| compound | symmetry | method | static dielectric constant |
|---|---|---|---|
| Ba3Ca3Mg2Ta2Nb2O18 | Cm, no. 8 | ML-r²SCAN | 40.9 |
| Mg2FeSbO6 | R3, no. 146 | ML-r2SCAN+U and HSE06 | 12.5 |
| Sr2CdO3 | Cc, no. 9 | ML-r²SCAN | 10.6 |
| Sr2Y2O5 | P-3m1, no. 164 | ML-HSE | 16.7 |
| Sr6Ca3Hf2Te4O24 | P21/c | ML-r²SCAN | 19.8 |
| SrAl2S4 (strontium thioaluminate) | Fddd, no. 70 | ML-r2SCANh | 7.9 |
| Na6MgF8 | Fm-3m | ML-r²SCAN | 4.95 |
| ZnFeTeP | F-43m, no. 216 | ML-r2SCAN and r2SCAN+rVV10 | 18.9 |
| Be4P2Te | P3m1, no. 156 | ML-r²SCAN | 15.0 |
| GeSi4S6 | Fm-3m, no. 225 | ML-r2SCAN and HSE06 | 8.8 |
| RaZn2(AsO4)2 | R-3, no. 148 | ML-r2SCAN+U and HSE06 | 11.0 |
| CsBrCl3 | I4/mmm, no. 139 | ML-r2SCAN and r2SCAN+rVV10 | 9.8 |